Machine-learning estimates, not calculations

Pt₃Sn(111)/orthorhombic perovskite-structured LaScO₃(010) stack; ML-estimated r²SCAN+rVV10 (remark: this method failed a lab check: a work of adhesion's change between two substrates); work of separation W_sep: 1.49 J/m²
Sr(001)/orthorhombic perovskite-structured LaInO₃(001) stack; ML-estimated r²SCAN+rVV10 (remark: this method failed a lab check: a work of adhesion's change between two substrates); work of separation W_sep: 1.82 J/m²
TiSi(210) [Pnma] on Mg(101̄0) [P6₃/mmc]; ML-estimated r²SCAN+rVV10; work of separation W_sep: 1.88 J/m²
Pd₃Sn(100) [Pm3̄m] on CaI₂(0001) [P3̄m1]; ML-estimated r²SCAN+rVV10 (remark: this method failed a lab check: work of separation); work of separation W_sep: 0.69 J/m²
Al(110) [Fm3̄m] on NdHg(110) [Pm3̄m]; ML-estimated r²SCAN+rVV10; work of separation W_sep: 1.84 J/m²
P6/mmm YCu5(0001) on Fm-3m InTe(111); ML-estimated r²SCAN+rVV10; work of separation W_sep: 1.81 J/m²
Ta₂Ni(110) [I4/mcm] on MgGeO₃(110) [C2/c]; ML-estimated r²SCAN+rVV10 (remark: this method failed a lab check: work of separation); work of separation W_sep: 2.41 J/m²
Ga₂O₃(100) [C2/m] on Mg₂PN₃(100) [Cmc2₁]; ML-estimated r²SCAN+rVV10; work of separation W_sep: 0.92 J/m²
MoB₂(011̄2) [R3̄m] on TbZn(110) [Pm3̄m]; ML-estimated r²SCAN+rVV10; work of separation W_sep: 3.13 J/m²
Pr(0001) [P6₃/mmc] on LaSb(100) [Fm3̄m]; ML-estimated r²SCAN+rVV10; work of separation W_sep: 1.51 J/m²
HfW₂(111) [Fd3̄m] on LaZn₅(0001) [P6/mmm]; ML-estimated r²SCAN+rVV10; work of separation W_sep: 4.48 J/m²
P42/mnm MnO2(110) on F-43m LiZnP(110); ML-estimated r²SCAN+rVV10; work of separation W_sep: 1.39 J/m²